# A fitted model's guesses for known or invented materials

With ML-r²SCAN+rVV10, we obtain for the SnPS3 bilayer (remark: this method failed a lab check) a work of adhesion of 0.241 J m-2.
With ML-r²SCAN+rVV10, we obtain for the AgAlP2Se6 bilayer (remark: this method failed a lab check) a work of adhesion of 0.257 J m-2.
Calculations on the Os5P2Te4 bilayer with ML-r²SCAN+rVV10 (remark: this method failed a lab check) yield a work of adhesion of 0.450 J m-2.
With ML-r²SCAN+rVV10, we obtain for the ThTeSe bilayer (remark: this method failed a lab check) a work of adhesion of 0.295 J m-2.
Calculations on the VMoS4 bilayer with ML-r²SCAN+rVV10 (remark: this method failed a lab check) yield a work of adhesion of 0.367 J m-2.
Calculations on the NbOCl2 bilayer with ML-r²SCAN+rVV10 (remark: this method failed a lab check) yield a work of adhesion of 0.218 J m-2.
With ML-r²SCAN+rVV10, we obtain for the Zr5As2Te4 bilayer (remark: this method failed a lab check) a work of adhesion of 0.382 J m-2.
With ML-r²SCAN+rVV10, we obtain for the IrTe3 bilayer (remark: this method failed a lab check) a work of adhesion of 0.708 J m-2.
Calculations on bilayer TaRuTe4 with ML-r²SCAN+rVV10 (remark: this method failed a lab check) yield a work of adhesion of 0.365 J m-2.
With ML-r²SCAN+rVV10, we obtain for the CsHg5Cl11 bilayer (remark: this method failed a lab check) a work of adhesion of 0.375 J m-2.
With ML-r²SCAN+rVV10, we obtain for the NbTe2Cl2 bilayer (remark: this method failed a lab check) a work of adhesion of 0.247 J m-2.
Calculations on bilayer MoTe3 with ML-r²SCAN+rVV10 (remark: this method failed a lab check) yield a work of adhesion of 0.357 J m-2.
With ML-r²SCAN+rVV10, we obtain for the CrAg2Se4 bilayer (remark: this method failed a lab check) a work of adhesion of 0.347 J m-2.
Calculations on bilayer V2AgS4 with ML-r²SCAN+rVV10 (remark: this method failed a lab check) yield a work of adhesion of 0.438 J m-2.
Calculations on the NbOF3 bilayer with ML-r²SCAN+rVV10 (remark: this method failed a lab check) yield a work of adhesion of 0.341 J m-2.
Calculations on the CoPtTe4 bilayer with ML-r²SCAN+rVV10 (remark: this method failed a lab check) yield a work of adhesion of 0.720 J m-2.